# Values estimated by a neural network for materials that may not exist

| formula | symmetry | functional | hole-polaron mass m_pol [m0] |
|---|---|---|---|
| Cs₇Li₇Cd₄Te₇S₇ | P-1, no. 2 | ML-r²SCAN+rVV10 and r²SCAN | 2.54 |